Values estimated by a neural network for possibly hypothetical materials (not calculations)

Formula & Theory & Remark & Work of separation [J/m²] \\
\hline
V(110)/SnO2-terminated BaSnO$_{3}$(001) (cubic perovskite type) & ML-r2SCAN+rVV10 & this method failed a lab check & 3.57 \\
Ce(111) on SrHfO3(001) (orthorhombic perovskite structure) & ML-r2SCAN+rVV10 & this method failed a lab check & 1.67 \\
Ni(001)/Li$_{3}$PO$_{4}$(110) (lithiophosphate type) & ML-r2SCAN+rVV10 & this method failed a lab check & 0.70 \\
La(001)/MoB(110) (α-MoB type) & ML-r2SCAN+rVV10 & this method failed a lab check & 2.98 \\
Ag(111) on Sr2TiO4(001) (K2NiF4 structure) & ML-r2SCAN+rVV10 & this method failed a lab check & 0.72 \\
W(110)/LaInO$_{3}$(100) (orthorhombic perovskite type) & ML-r2SCAN+rVV10 & this method failed a lab check & 2.78 \\
Cu(001)/MgF$_{2}$(110) (rutile type) & ML-r2SCAN+rVV10 & this method failed a lab check & 0.60 \\
Ir(111)/Ti$_{2}$N(101) (anti-rutile type) & ML-r2SCAN+rVV10 & this method failed a lab check & 4.34 \\
Rh(111)/TiSi$_{2}$(111) (C54 structure) & ML-r2SCAN+rVV10 & this method failed a lab check & 4.63 \\
Mo(110) on Ca-ended CaSnO3(010) (orthorhombic perovskite structure) & ML-r2SCAN+rVV10 & this method failed a lab check & 1.35 \\
Tl(0001)/B-terminated ReB$_{2}$(0001) (rhenium diboride type) & ML-r2SCAN+rVV10 & this method failed a lab check & 1.01 \\
Ca(111)/SiO$_{2}$(101) (α-cristobalite structure) & ML-r2SCAN+rVV10 & this method failed a lab check & 0.45 \\
Au(001)/C-terminated Ti$_{3}$AlC(001) (antiperovskite type) & ML-r2SCAN+rVV10 & this method failed a lab check & 3.04 \\
Ni(111) on YAlO3(001) (orthorhombic perovskite structure) & ML-r2SCAN+rVV10 & this method failed a lab check & 1.63 \\
Rh(001)/Si-terminated Ti$_{3}$SiC$_{2}$(0001) (312 MAX type) & ML-r2SCAN+rVV10 & this method failed a lab check & 5.44 \\
Ca(001)/NaF(001) (rock salt type) & ML-r2SCAN+rVV10 & this method failed a lab check & 0.27 \\
TiN(001)/BaO(110) (rock salt type) & ML-r2SCAN+rVV10 & this method failed a lab check & 1.14 \\
Co(0001)/Ti-terminated PbTiO$_{3}$(100) (tetragonal perovskite type) & ML-r2SCAN+rVV10 & this method failed a lab check & 1.60 \\
Cd(0001) on BaO-ended BaZrO3(001) (cubic perovskite structure) & ML-r2SCAN+rVV10 & this method failed a lab check & 0.60 \\
Mo(110)/YB$_{6}$(111) (calcium hexaboride type) & ML-r2SCAN+rVV10 & this method failed a lab check & 3.42 \\
Pb(001)/GeO$_{2}$(0001) (quartz structure) & ML-r2SCAN+rVV10 & this method failed a lab check & 0.29 \\
Re(0001)/Ca-terminated CaZrO$_{3}$(010) (orthorhombic perovskite type) & ML-r2SCAN+rVV10 & this method failed a lab check & 1.30 \\
RuAl(110)/CaMoO$_{4}$(001) (scheelite type) & ML-r2SCAN+rVV10 & this method failed a lab check & 0.97 \\
Co(0001)/Mo$_{5}$Si$_{3}$(101) (W5Si3 type) & ML-r2SCAN+rVV10 & this method failed a lab check & 4.25 \\